Compound, Space group, Case, Functional, Remark, Result
Ni21In6Bi2, R-3, (0001) surface, ML-RPBE, -, adsorption energy of H by RPBE -0.40 eV
Cu₂P₇, C2/m, substitutional N on the P site (NP), "an ML model of the study of a defect (r²SCAN, against HSE06's band edges)", further charges may be stable, "defect's formation energy in mid-gap, under the growth that favours it 1.58 eV"
"a-Si–Al–B–O–N (28.6 at.% Si, 9.7 at.% Al, 2 at.% B, 29.9 at.% O and 29.9 at.% N)", -, -, ML-r2SCAN meta-GGA, a learned potential made the glass, static dielectric constant 7.06
"In₀.₅Al₀.₁₂₅Ga₀.₃₇₅As–In₀.₈₇₅Ga₀.₁₂₅As heterointerface, pseudomorphic on InP(001)", -, -, ML-HSE06+SOC, this method failed a lab check, hole barrier from the first layer into the second -0.17 eV
AlLaBa₃GeO₈, P2₁/m, -, ML-r2SCAN meta-GGA, -, estimated band gap 4.67 eV
CdCu₂Ge₄S₁₀, I-42d, -, ML-r2SCAN meta-GGA, -, mean electron effective mass 0.30 m_e
YMoS3, P-31m, -, ML-r2SCAN meta-GGA, -, estimated band gap 1.05 eV
Fr₃NbBr₆·4H₂O, Immm, -, ML-r²SCAN+U, -, hole mass 5.0 m_e